ML estimates for possibly hypothetical materials (not calculations):

* Zr3HfCs8I18F6 (Fm-3m, No. 225): ML-r²SCAN and r²SCAN+rVV10 static dielectric constant κ 7.0
* (101) ruthenium disulfide surface (Pnnm, No. 58): ML-DFT-r2SCAN ionization potential (IP) 4.94 eV
* K8NbPbAs5 (C2/c): ML-DFT-HSE06 predicted energy band gap 1.56 eV
* iridium (Fm-3m, No. 225), Cu at infinite dilution: ML-DFT-r2SCAN heat of solution with respect to the pure elemental solute 0.48 eV